Learned estimates of DFT results for materials that may not exist (not first-principles results)

With ML-DFT-r2SCAN, we obtain for triclinic CaCo2Mn4O12 (space group P1) a mh* of 7.1 mₑ.

Calculations on amorphous SiO2/HfO2 with an oxide layer of 50% Ac and 50% Ti with ML-DFT-r2SCAN (remark: a learned potential made the glass; this method failed a lab check; the HfO2 is largely crystalline) yield a change in threshold voltage of -0.376 V.

Calculations on the NiAs/Ga2AsSb(001) interface with ML-DFT-r2SCAN yield an interface energy E_int of 0.75 J/m^2.

With ML-DFT-r2SCAN, we obtain for the (111) facet of cubic GaTi4Se8 (space group F-43m) a surface formation energy of 0.41 J/m^2.

With ML-DFT-r2SCAN, we obtain for the Al–B exchange defect in monoclinic BAl7N8 (space group Cm) (charge: 0) a site-exchange energy for two neighboring atoms of -0.89 eV.

Calculations on monoclinic SrGa2O4 (space group P21) with ML-DFT-r2SCAN yield an electronic contribution to the dielectric constant from r2SCAN of 3.14.

Calculations on orthorhombic CaCuBO4 (space group Imma) with ML-DFT-r2SCAN yield a me* of 2.23 mₑ.

Calculations on the (100) facet of orthorhombic Fr2AgF4 (space group Cmce) with ML-DFT-r2SCAN yield an ionisation energy of 4.39 eV.